Estimates, from a fitted model

# ML-estimated band-gap energy [electron-volts]; ML-estimated bulk modulus B [GPa]
Cd0.99Hg0.01Te = 1.4 41
Ca0.5Ba0.5PSe3 = 2.7 32
Al0.74In0.26N = 3.9 180
Sc0.94InSb0.06Te3 = 0.70 28
EuLiSnSe4 = 1.4 34
AgAlGeS4 (Fdd2, #43) = 3.0 40
V2W2O9 = 1.7 140
SrP4W2Se16 (P21/c, #14) = 1.3 21